Q: What does ML-r2SCAN+rVV10 give for LaCl<sub>3</sub> (P6<sub>3</sub>/m) (300 K)?
A: The lattice thermal conductivity in 100 nm grains is 1.98 W/(m K).

Q: What does ML-r2SCAN shifted to the HSE06 gap give for Cu<sub>2</sub>NF (P6<sub>3</sub>/m)?
A: The refractive index at long wavelengths is 2.38.